Estimates from a network trained on simulations for known or invented materials (not simulated directly).

Zn in the Ta matrix (T = 400 K) / ML-r2SCAN meta-GGA / free energy of segregation to grain boundaries: -0.77 eV
N in Pt at 600 K / ML-r2SCAN meta-GGA / free energy of segregation to grain boundaries: -0.37 eV